None of the values below was calculated or measured; each is a machine-learned estimate of what the named method would yield. Some random noise has been added.

For Be on a host lattice site at the plane of contact between HfSn (relaxed from COD 2310242) and Si(001) (remark: an idealized interface), we find the ML-estimated r2SCAN bulk-to-interface transfer energy (dopant energy at the best interface site minus that in the semiconductor) to be -2.3 eV.
Property: work of separation (relaxed, with the impurity staying on whichever surface gives the lower energy); system: Cr(110) on Pb-ended tetragonal perovskite-type PbTiO3(100) with 0.81 ML of H where the two meet (remark: not checked against measurements); ML-estimated r2SCAN value: 0.5 J/m².
Question: For a substitutional P atom at the interface of SiGe(001) with an overlayer of Ga (remark: an idealized interface), what is the segregation energy per atom (most stable interface position minus a position inside the semiconductor) in ML-estimated r2SCAN? Answer: -1.10 eV.
Property: pair binding energy (energy of the isolated neutral defects minus that of the neutral pair); system: the nearest-neighbour configuration of a substitutional In atom and Mg substituting for Si in silicon; ML-estimated HSE06 value: about 0.91 eV.
Within the ML-estimated r2SCAN approximation, the best-site segregation energy (interface minus semiconductor interior) for the Yb (fcc)/SiGe(001) heterointerface hosting an interstitial Ta atom (remark: an idealized interface) takes the value about -1.36 eV.
